Wherever a method is named below, the value is a machine-learned estimate of what it would give, not a calculation or measurement. Some random noise has been added.

Our estimated DFT (r2SCAN) estimate of the segregation energy (minimum dopant energy over interface sites minus its energy within the semiconductor) for Se substituting for Ge placed at the Lu₃Si₅-on-Ge(100) interface (remark: an idealized interface) is -3.5 eV.
If estimated DFT (r2SCAN) is used for an interface between NbSi₂ and Ge(110) containing substitutional Al (remark: an idealized interface), the resulting interfacial dopant segregation energy is -0.2 eV.
For an interface between HfOs and Si(110) containing B on a host lattice site (remark: an idealized interface), the estimated DFT (r2SCAN) segregation energy (energy change on moving the dopant from inside the semiconductor to its most stable interface site) is -0.8 eV.
In this work, the solute segregation energy (energy with the dopant at its preferred interface site less that with it in the semiconductor) for an interstitial Cl atom where alpha-FeSi₂ (tetragonal) meets Si(100) (remark: an idealized interface) at the estimated DFT (r2SCAN) level is -3.5 eV.
Property: segregation energy (best interface site versus semiconductor bulk, negative values favour pile-up); system: one Mg atom in place of a host Ge atom at the YSi/Ge(110) interface (remark: an idealized interface); estimated DFT (r2SCAN) value: -1.3 eV.
With exchange and correlation described by estimated DFT (r2SCAN), the bulk-to-interface segregation energy for an extra vanadium atom between lattice sites placed at the W-on-Si(100) interface (remark: an idealized interface) is about -2.54 eV.
The value we adopt for the estimated DFT (r2SCAN) dopant segregation energy (positive if the dopant prefers the semiconductor interior to every interface site) of an interstitial S atom located at the Si(111)/Mo₃Ga boundary (remark: an idealized interface) is about -3.34 eV.
Evaluating the segregation energy (best interface site versus semiconductor bulk, negative values favour pile-up) for S at a site normally held by Si at an interface site in the Er₅Si₃/Si(111) stack (remark: an idealized interface) with estimated DFT (r2SCAN) gives -4.6 eV.
Estimated DFT (r2SCAN) | substitutional Bi in the interfacial region of Ti₂In₅ (relaxed from COD 7222709)/Si(111) (remark: an idealized interface) | dopant segregation energy | -1.28 eV
Estimated dopant segregation energy (positive if the dopant prefers the semiconductor interior to every interface site) for the Ru₂Si (Co2Si type)/Ge(111) heterointerface hosting Pt at an interstitial site (remark: an idealized interface) (estimated DFT (r2SCAN)): about -2.0 eV.
Next is interstitial W at the interface of Ge(111) with an overlayer of Tl (remark: an idealized interface), where estimated DFT (r2SCAN) puts the bulk-to-interface transfer energy (dopant energy at the best interface site minus that in the semiconductor) at -1.62 eV.
The short answer is that the estimated DFT (r2SCAN) bulk-to-interface segregation energy for the Nb/SiGe(110) heterointerface hosting a single Li interstitial (remark: an idealized interface) is -1.1 eV.
Method: estimated DFT (r2SCAN); property: interfacial segregation energy (energy at the preferred interface site, taking the semiconductor interior as zero); structure: a single N atom replacing Ge where Ag (fcc) meets Ge(111) (remark: an idealized interface); value: -1.5 eV.
Using estimated DFT (r2SCAN), we find that the dopant segregation energy for P substituting for Si located at the Si(110)/Zr₅Ge₃ (Mn5Si3 type) boundary (remark: an idealized interface) is -1.8 eV.
Estimated energy of segregation (dopant at the optimal interface site minus dopant in the semiconductor) for an interstitial F atom at the interface of NbN on Si(100) (remark: an idealized interface) (estimated DFT (r2SCAN)): -1.2 eV.
